Machine-learning estimates, not calculations

Ga(010)/BiOCl(001) (matlockite structure) stack by estimated r2SCAN+rVV10 (remark: this method failed a lab check: a work of adhesion's change between two substrates) => separation work 0.32 J m⁻²
Pm-3m HoRh(100) on Cmcm CrB(111) by estimated r2SCAN+rVV10 => ideal work of separation (W_sep) 4.16 J m⁻²
I4/mmm Ba2PbO4(110) on Pn-3m Cu2O(110) by estimated r2SCAN+rVV10 => ideal work of separation (W_sep) 1.48 J m⁻²
InGaAs2(001) (P-4m2) [zincblende (100)] covered by WC(10-10) (P-6m2) by estimated r2SCAN+rVV10 (remark: this method failed a lab check: work of separation) => ideal work of separation (W_sep) 1.73 J m⁻²
NbGe2(10-10) (P6_222) covered by LaZn5(10-10) (P6/mmm) by estimated r2SCAN+rVV10 => ideal work of separation (W_sep) 2.78 J m⁻²
Fm-3m La(111) on I41/amd ThSiO4(100) by estimated r2SCAN+rVV10 (remark: this method failed a lab check: work of separation) => ideal work of separation (W_sep) 1.47 J m⁻²
ZnCN2(100) (I-42d) covered by CoAl(100) (Pm-3m) by estimated r2SCAN+rVV10 (remark: this method failed a lab check: work of separation) => ideal work of separation (W_sep) 1.99 J m⁻²
K2MgH4(001) (I4/mmm) covered by Ta(110) (Im-3m) by estimated r2SCAN+rVV10 (remark: this method failed a lab check: work of separation) => ideal work of separation (W_sep) 0.68 J m⁻²
Pnnm OsAs2(010) on Fd-3m ZnFe2O4(111) by estimated r2SCAN+rVV10 => ideal work of separation (W_sep) 1.33 J m⁻²
SrS(100) (Fm-3m) covered by SrNiF6(10-10) (R-3m) by estimated r2SCAN+rVV10 => ideal work of separation (W_sep) 0.87 J m⁻²
V2AlC(0001) (P6_3/mmc) covered by CoSi2(111) (Fm-3m) by estimated r2SCAN+rVV10 => ideal work of separation (W_sep) 4.51 J m⁻²
CaSe(100) (Fm-3m) covered by V5Si3(100) (I4/mcm) by estimated r2SCAN+rVV10 (remark: this method failed a lab check: work of separation) => ideal work of separation (W_sep) 1.42 J m⁻²
NaYS2(10-14) (R-3m) covered by LaScO3(100) (Pnma) by estimated r2SCAN+rVV10 => ideal work of separation (W_sep) 1.04 J m⁻²
LaAlO3(100) (Pm-3m) covered by Mo3Si(100) (Pm-3n) by estimated r2SCAN+rVV10 (remark: this method failed a lab check: work of separation) => ideal work of separation (W_sep) 1.69 J m⁻²
Ni(100) (Fm-3m) covered by NbIr3(111) (Pm-3m) by estimated r2SCAN+rVV10 => ideal work of separation (W_sep) 4.84 J m⁻²
P21/c Pt5Se4(001) on P-4m2 InGaSb2(100) [zincblende (110)] by estimated r2SCAN+rVV10 (remark: this method failed a lab check: work of separation) => ideal work of separation (W_sep) 1.01 J m⁻²
TiB(001) (Pnma) covered by Ba2Nb5O9(001) (P4/mmm) by estimated r2SCAN+rVV10 => ideal work of separation (W_sep) 3.46 J m⁻²
CuI(110) (F-43m) covered by NiB(110) (Cmcm) by estimated r2SCAN+rVV10 (remark: this method failed a lab check: work of separation) => ideal work of separation (W_sep) 1.32 J m⁻²
Sb2Te3(0001) (R-3m) covered by AuSn(10-10) (P6_3/mmc) by estimated r2SCAN+rVV10 (remark: this method failed a lab check: work of separation) => ideal work of separation (W_sep) 0.45 J m⁻²
TlBiS2(10-14) (R-3m) covered by YScO3(001) (Pnma) by estimated r2SCAN+rVV10 => ideal work of separation (W_sep) 0.99 J m⁻²
NaMgF3(010) (Pnma) covered by Sr2Sn(100) (Pnma) by estimated r2SCAN+rVV10 => ideal work of separation (W_sep) 0.71 J m⁻²
Ta(110)/Nb2C(01−11) (anti-CdI2 structure) stack by estimated r2SCAN+rVV10 (remark: this method has passed no lab check, and failed one on pairs that react) => separation work 4.43 J m⁻²
Fm-3m La(111) on R-3m CaCN2(01-12) by estimated r2SCAN+rVV10 (remark: this method failed a lab check: work of separation) => ideal work of separation (W_sep) 0.85 J m⁻²
ZrH2(101) (I4/mmm) covered by MgPd(111) (Pm-3m) by estimated r2SCAN+rVV10 => ideal work of separation (W_sep) 2.26 J m⁻²